Surrogate-model predictions

We ran estimated r2SCAN+rVV10 on the Ni2B (110)/Hf2Si (211) interface and found that its work of separation is 4.58 J/m².

We ran estimated r2SCAN+rVV10 on the Ta2C (0001)/SrTl (111) interface and found that its work of separation is 2.37 J/m².

We ran estimated r2SCAN+rVV10 on the WSi2 (110)/Hf5Ge3 (0001) interface and found that its work of separation is 3.52 J/m².

When the CuMnAs (001)/BaSnO3 (100) interface is calculated with estimated r2SCAN+rVV10 (remark: this method failed a lab check: work of separation), the work of separation is 2 J/m².

We ran estimated r2SCAN+rVV10 on Pm-3m SrTl(111) on Im-3m V(111) and found that its work of separation is 2.41 J/m².

When the TiN (100)/YPd3 (100) interface is calculated with estimated r2SCAN+rVV10, the work of separation is 2.73 J/m².

When Ibam V6Si5(110) on I4/mmm WSi2(001) is calculated with estimated r2SCAN+rVV10, the work of separation is 3.6 J/m².

When the MgGeP2 (110)/Na2S (111) interface is calculated with estimated r2SCAN+rVV10, the work of separation is 0.38 J/m².